Calculated results with some random noise added

compound & space group & case & method & remark & result \\
\hline
alpha-Al2O3 & R-3c & substitutional lanthanum on the aluminum site next to substitutional germanium on the aluminum site & approximate HSE06 & some electrons of Ge_Al–La_Al(-3) may be the host's own; some electrons of Ge_Al(-3) may be the host's own & binding energy (positive if they attract) (Ge_Al(-3) + La_Al(0) → Ge_Al–La_Al(-3)) 1.32 eV \\
monoclinic HfO2 & - & substitutional silicon on the hafnium site next to substitutional nitrogen on the oxygen site & approximate HSE06 & N_O–Si_Hf(+4) has rearranged away from the named sites & transition level above valence band (+4/+3) 1.5 eV \\